Au3In on GaN(000-1) by ML-r2SCAN with HSE06 band edges (remark: this method failed a lab check) -> electron barrier 1.98 eV